Estimates, from a fitted model

Columns: ML-estimated bulk modulus [gigapascals]; ML-estimated mean atomic volume [Å³ per atom]; ML-estimated thermal conductivity k [W/(m K)]; ML-estimated Debye temperature θ_D [kelvin]
Pt<sub>0.05</sub>Hf<sub>0.95</sub> | 112, 22, 12, 190
Ca<sub>3</sub>Br<sub>2</sub>Cl<sub>3</sub>F<sub>13</sub> | 18.7, 17.6, 1.0, 209
V<sub>3</sub>B<sub>0.76</sub>Si<sub>0.24</sub> | 215, 11.9, 17, 590
FeKCN<sub>10</sub> | 21.7, 15.4, 2.6, 286
TeSiO<sub>4</sub> (I4<sub>1</sub>/amd) | 60, 13.0, 3.5, 411
VHgNaO<sub>4</sub> | 68, 13.8, 1.6, 279
Fe5Cu2V6O24 (P-1) | 92, 12.3, 2.9, 454
MnCr1.9Co0.1O4 | 200, 10.7, 7.4, 555